{"compound": "Er5Ga3–CdSe (000-1) interface", "method": "ML-r²SCAN", "interfacial energy [J m⁻²]": -2.04}
{"compound": "Zn(0001) on In2O3(11−20) (corundum structure)", "method": "ML-r2SCAN+rVV10 with HSE06 band edges", "n-SBH [eV]": -0.59}
{"compound": "Ca6AuIn", "space_group": "R-3, #148", "method": "ML-r²SCAN", "predicted E_gap [eV]": 0.00}
{"compound": "HfAsPS7", "space_group": "Pn-3", "method": "ML-r2SCAN+rVV10", "B_0 [GPa]": 23.6}
{"compound": "Ca2Ge3O8(100) surface", "space_group": "C2/m, #12", "method": "an ML model of the study of adsorption in HSE06 (starting from r2SCAN's structures)", "adsorption energy E_ads of OH calculated with the HSE06 hybrid functional [eV]": 1.72}
{"compound": "La4Ti3O12 (0001) on a trigonal GeO2 (10-10) substrate", "method": "ML-r2SCAN+rVV10 with HSE06 band edges", "valence band offset of the film with respect to the substrate [eV]": 1.10}
{"compound": "LaMn4Zn2Pd2Pt11", "space_group": "P1, #1", "method": "ML-r²SCAN", "intraband plasma frequency [eV]": 2.58}
{"compound": "Ba3PbC(310) surface", "space_group": "Pm-3m, #221", "method": "ML-r²SCAN", "specific surface energy [J m⁻²]": 0.41}
{"compound": "Ag3Fe(PO4)2(110) surface", "space_group": "C2/m, #12", "system": "from the bulk band edges", "method": "ML-r²SCAN", "E_vac − E_VBM [eV]": 6.29}
{"compound": "Li2Te3(100) surface", "space_group": "Pnma, #62", "method": "ML-r2SCAN+rVV10", "E_vac − E_VBM [eV]": 4.94}
{"compound": "Ir2Si on β-Ga2O3(001)", "method": "ML-r²SCAN", "interfacial energy [J m⁻²]": 1.23}
{"compound": "amorphous Al68Ta29As3 oxide", "method": "ML-HSE", "remark": "a learned potential made the glass", "predicted energy gap including band tails [eV]": 5.00}